Predictions of a model fitted to DFT for materials that may not exist (not first-principles results)

Calculations on Mg2ZnN2 (P3m1) (at 300 K) with ML-r2SCAN yield a median phonon lifetime (heat-carrying modes) of 3.9 ps.